Estimated by a model fitted to DFT

formula & space group & system & theory & result \\
\hline
rhombohedral YOF & - & vacancy-assisted W on Y sites (with V_Y), q = 0 & ML-estimated r2SCAN & migration barrier 3.6 eV \\
ZrO2 & P42/nmc & +4 state of the interstitial C atom, tetragonal & surrogate HSE06 & migration enthalpy 1.5 eV \\
SiC & P63mc & In_Si–V_Si pair in the -2 charge state, 4H & surrogate r2SCAN & energy barrier for diffusion (excluding formation) 3.48 eV \\
La2O3 & P-3m1 & Cd interstitial carrying total charge +2, hexagonal & ML-HSE06 & migration barrier 0.73 eV \\